Task: estimate the ML-r²SCAN+rVV10 result for MoN(11-20) on ZnO(11-20) (remark: this method failed a lab check).
Answer: work of separation 2.37 J m-2

Q: What does ML-r²SCAN+rVV10 give for Ba2Bi2O5(100) on SnO2(110) (remark: this method failed a lab check)?
A: The work of separation is 1.24 J m-2.

Task: estimate the ML-r²SCAN+rVV10 result for tetragonal YSi2(001) on Sr3Sn2O7(100) (remark: this method failed a lab check).
Answer: work of separation 0.98 J m-2

Task: estimate the ML-r²SCAN+rVV10 result for Pa-3 SrN2O6(111) on Pm-3m KMgF3(100) (remark: this method failed a lab check).
Answer: work of separation 0.36 J m-2

Q: What does ML-r²SCAN+rVV10 give for Sn(110) on BiOCl(001) (remark: this method failed a lab check)?
A: The work of separation is 0.28 J m-2.

Task: estimate the ML-r²SCAN+rVV10 result for MgB4(001) on Bi2Al4O9(001), coincidence cell 3 (remark: this method failed a lab check).
Answer: work of separation 1.66 J m-2

Q: What does ML-r²SCAN+rVV10 give for P-3m1 SrMg2Sb2(0001) on F-43m GaAs(110) (remark: this method failed a lab check)?
A: The work of separation is 0.63 J m-2.

Q: What does ML-r²SCAN+rVV10 give for Sr2TiO4(001) on cubic HfO2(110) (remark: this method failed a lab check)?
A: The work of separation is 1.73 J m-2.

Task: estimate the ML-r²SCAN+rVV10 result for PbClF(001) on SrTiO3(100) (remark: this method failed a lab check).
Answer: work of separation 0.56 J m-2

Task: estimate the ML-r²SCAN+rVV10 result for ScTaO4(110) on InGaP2(100) [zincblende (110)] (remark: this method failed a lab check).
Answer: work of separation 0.59 J m-2

Task: estimate the ML-r²SCAN+rVV10 result for HoAs(100) on Al(100) (remark: this method failed a lab check).
Answer: work of separation 1.17 J m-2

Q: What does ML-r²SCAN+rVV10 give for KAs(001) on Cd2GeAs4(001) (remark: this method failed a lab check)?
A: The work of separation is 0.48 J m-2.

Task: estimate the ML-r²SCAN+rVV10 result for hexagonal GaN(10-10) on IrGe4(10-10) (remark: this method failed a lab check).
Answer: work of separation 2.07 J m-2

Q: What does ML-r²SCAN+rVV10 give for Ag2SO4(001) on Ba2ZnO3(001) (remark: this method failed a lab check)?
A: The work of separation is 1.14 J m-2.

Task: estimate the ML-r²SCAN+rVV10 result for P-31m Li2ZrF6(10-10) on P-4m2 InGaAs2(001) [zincblende (100)] (remark: this method failed a lab check).
Answer: work of separation 0.28 J m-2

Q: What does ML-r²SCAN+rVV10 give for P-3m1 BaMg2As2(0001) on Pnma NiSi(001) (remark: this method failed a lab check)?
A: The work of separation is 1.62 J m-2.

Q: What does ML-r²SCAN+rVV10 give for SmSI(0001) on Li2Se(111), coincidence cell 2 (remark: this method failed a lab check)?
A: The work of separation is 0.18 J m-2.

Q: What does ML-r²SCAN+rVV10 give for BeF2(10-11) on Na2HgO2(001), coincidence cell 3 (remark: this method failed a lab check)?
A: The work of separation is 0.57 J m-2.

Task: estimate the ML-r²SCAN+rVV10 result for La2O2Se(01-11) on BaMg2P2(0001) (remark: this method failed a lab check).
Answer: work of separation 0.92 J m-2

Task: estimate the ML-r²SCAN+rVV10 result for SnSe2(0001) on tetragonal BaTiO3(110) (remark: this method failed a lab check).
Answer: work of separation 0.31 J m-2

Q: What does ML-r²SCAN+rVV10 give for P63/mmc WB2(0001) on P63/mmc InSe(0001) (remark: this method failed a lab check)?
A: The work of separation is 1.86 J m-2.

Q: What does ML-r²SCAN+rVV10 give for TiN(100) on Cu2ZnGeTe4(100), coincidence cell 2 (remark: this method failed a lab check)?
A: The work of separation is 0.74 J m-2.

Q: What does ML-r²SCAN+rVV10 give for Nb4O5(100) on AlAs(110) (remark: this method failed a lab check)?
A: The work of separation is 2.16 J m-2.

Q: What does ML-r²SCAN+rVV10 give for ZrPtGe(100) on CoB(110) (remark: this method failed a lab check)?
A: The work of separation is 4.45 J m-2.